Note: every value here is a machine-learned estimate of the named method's result; none was calculated or measured. Some random noise has been added.

Next is zirconium at an interstitial site placed at the Al$_{0.7}$Ca$_{0.3}$O$_{1.35}$-on-SiGe$_3$(001) interface (remark: an idealized interface; a learned potential made the glass), where estimated r2SCAN puts the segregation energy (minimum dopant energy over interface sites minus its energy within the semiconductor) at about -5.67 eV.
Note that the estimated r2SCAN dopant segregation energy (best interface site relative to the semiconductor interior, negative if the interface is preferred) for substitutional boron on the Si site at the interface of Si(100) with an overlayer of Ir (remark: an idealized interface) is -0.56 eV.
In estimated r2SCAN, the interfacial segregation energy associated with a single platinum interstitial at the plane of contact between Ni$_4$B$_3$ (relaxed from COD 1510942) and Si(100) (remark: an idealized interface) is -2.51 eV.
Turning to the sulfur-on-Si substitution at the Ta$_3$Sn (relaxed from COD 4123983)/Si(110) interface (remark: an idealized interface), the estimated r2SCAN segregation energy (final minus initial energy as the dopant leaves the semiconductor interior for the best interface site) amounts to about -2.9 eV.
Using estimated r2SCAN, we find that the best-site segregation energy (interface minus semiconductor interior) for molybdenum at an interstitial site at the junction of V$_3$Pd and Si(110) (remark: an idealized interface) is about -2.5 eV.
The bulk-to-interface segregation energy for the TiO$_2$/Ge(100) heterointerface hosting an extra titanium atom between lattice sites (remark: an idealized interface; a learned potential made the glass), according to estimated r2SCAN, is -4.9 eV.
Property: minimum segregation energy (interface minus semiconductor interior, at the most favourable site); system: substitutional indium on the Si site at the interface between Mg and SiGe(110) (remark: an idealized interface); estimated r2SCAN value: -1.4 eV.
The dopant segregation energy that estimated r2SCAN assigns to an interstitial fluorine atom in the interfacial region of CuGa$_2$ (relaxed from COD 1524302)/Si(111) (remark: an idealized interface) is about -1.2 eV.
Result for an interface between PtGe and Si(111) containing zinc at an interstitial site (remark: an idealized interface), estimated r2SCAN level, interfacial segregation energy: about -1.9 eV.
Q: What is the estimated r2SCAN segregation energy (minimum dopant energy over interface sites minus its energy within the semiconductor) for one ruthenium atom in an interstitial position at the junction of BaSi (relaxed from COD 2311051) and Ge(111) (remark: an idealized interface)? A: -2.0 eV.
The estimated r2SCAN result for the segregation energy (negative when the best interface site is more stable than a site inside the semiconductor) of interstitial platinum at the boundary between Ge(110) and a film of Zr$_3$Si$_2$ (remark: an idealized interface) is about -2.7 eV.
For the Au_i defect at the junction of HfSi$_2$ and Ge(100) (remark: an idealized interface), the estimated r2SCAN segregation energy per atom (most stable interface position minus a position inside the semiconductor) is -3.1 eV.
We consider interstitial titanium at the interface that Si(100) forms with TiO$_2$ (remark: an idealized interface; a learned potential made the glass), for which the estimated r2SCAN dopant segregation energy is -1.8 eV.
In estimated r2SCAN, the segregation energy (minimum dopant energy over interface sites minus its energy within the semiconductor) associated with the EuSi$_2$/SiGe(100) heterointerface hosting one bismuth atom in place of a host Si atom (remark: an idealized interface) is -1.35 eV.
Estimated r2SCAN puts the segregation energy (energy change on moving the dopant from inside the semiconductor to its most stable interface site) for selenium at a site normally held by Ge placed at the PdIn (CsCl type)-on-Ge(100) interface (remark: an idealized interface) at -1.91 eV.
The estimated r2SCAN interfacial segregation energy (energy at the preferred interface site, taking the semiconductor interior as zero) for gold at an interstitial site at the buried interface of SiN$_{0.52}$O$_{1.22}$-covered SiGe(100) (remark: an idealized interface; a learned potential made the glass) is -1.67 eV.
